Estimates for ideal, clean interfaces

According to surrogate r²SCAN+rVV10, P6/mmm La10Si8O3(10-10) on Cmcm BaPd(010) has a work of separation of 1.1 J/m².
At the surrogate r²SCAN+rVV10 level, Al3Sc (111) deposited on diamond-type C (110) (remark: this method failed its lab check) shows a work of separation of 4 J/m².
According to surrogate r²SCAN+rVV10, a Ga (001) [Cmce]/NiSi2 (111) [Fm-3m] stack has a work of separation of 1.5 J/m².
At the surrogate r²SCAN+rVV10 level, a ScRh3 (100) [Pm-3m]/AlSb (100) [F-43m] stack (remark: this method failed a lab check: work of separation) shows a work of separation of 3.9 J/m².
According to surrogate r²SCAN+rVV10, a PdCu3 (100) [Pm-3m]/HfH2 (112) [I4/mmm] stack has a work of separation of 2.9 J/m².
At the surrogate r²SCAN+rVV10 level, a Ta2C (0001) [P-3m1]/Ca3Ti2O7 (100) [Cmc21] stack (remark: this method failed a lab check: work of separation) shows a work of separation of 1.6 J/m².
At the surrogate r²SCAN+rVV10 level, a CdSe (110) [F-43m]/AgAlTe2 (110) [I-42d] stack shows a work of separation of 0.9 J/m².
According to surrogate r²SCAN+rVV10, Pm-3m PdCu3(100) on Fm-3m AgCl(100) (remark: this method failed a lab check: work of separation) has a work of separation of 1.4 J/m².